# Machine-learning estimates for possibly hypothetical materials (not first-principles results)

With ML-DFT-r2SCAN, we obtain for W with Ba in solid solution (750 K) a free energy of segregation to grain boundaries of -3.1 eV.
Calculations on Pt in Al at 550 K with ML-DFT-r2SCAN yield a free energy of segregation to grain boundaries of -0.6 eV.